Estimates for ideal, clean interfaces

We ran ML-estimated r2SCAN+rVV10 on FeNi3(111) (Pm-3m) on LaNi2(111) (Fd-3m) and found that its work of separation is 3.2 J/m². We ran ML-estimated r2SCAN+rVV10 on SrTl(110) (Pm-3m) on WSi2(001) (I4/mmm) and found that its work of separation is 2 J/m². When MgTi2O5(001) (Cmcm) on CaHCl(001) (P4/nmm) is calculated with ML-estimated r2SCAN+rVV10, the work of separation is 0.3 J/m². We ran ML-estimated r2SCAN+rVV10 on Ni3Se2(01-12) (R32) on NbRu(110) (P4/mmm) and found that its work of separation is 2.8 J/m². We ran ML-estimated r2SCAN+rVV10 on CrB4(001) (Pnnm) on BaPd(010) (Cmcm) and found that its work of separation is 1.8 J/m². We ran ML-estimated r2SCAN+rVV10 on NbIr3(110) (Pm-3m) on ZrMo2(110) (Fd-3m) and found that its work of separation is 6.4 J/m². We ran ML-estimated r2SCAN+rVV10 on Ag(110) (Fm-3m) on BaTe3(100) (P-421m) (remark: this method failed a lab check: work of separation) and found that its work of separation is 1.4 J/m². We ran ML-estimated r2SCAN+rVV10 on Nb2Se3(10-1) (P21/m) on Ga2Se3(010) (Cc) (remark: this method failed a lab check: work of separation) and found that its work of separation is 0.3 J/m². When Ir(110) (Fm-3m) on NbN(10-11) (P-6m2) is calculated with ML-estimated r2SCAN+rVV10, the work of separation is 5.3 J/m². We ran ML-estimated r2SCAN+rVV10 on SrPd2(100) (Fd-3m) on BaZnOS(010) (Cmcm) (remark: this method failed a lab check: work of separation) and found that its work of separation is 1.1 J/m². We ran ML-estimated r2SCAN+rVV10 on ZrSiO4(110) (I41/amd) on LaSF(001) (P4/nmm) and found that its work of separation is 0.5 J/m². We ran ML-estimated r2SCAN+rVV10 on IrO2(101) (P42/mnm) on Pt(100) (Fm-3m) and found that its work of separation is 2.7 J/m². When P4/nmm AgLaOS(001) on Fm-3m LaN(100) is calculated with ML-estimated r2SCAN+rVV10, the work of separation is 1.6 J/m². We ran ML-estimated r2SCAN+rVV10 on Ta2AlC(0001) (P63/mmc) on RuAs2(010) (Pnnm) (remark: this method failed a lab check: work of separation) and found that its work of separation is 4.4 J/m². When LaCuO3(11-20) (R-3c) on Ba3Nb2O8(0001) (R-3m) is calculated with ML-estimated r2SCAN+rVV10 (remark: this method failed a lab check: work of separation), the work of separation is 0.7 J/m². We ran ML-estimated r2SCAN+rVV10 on NaNO3(0001) (R-3c) on Pr2O3(0001) (P-3m1) and found that its work of separation is 0.9 J/m².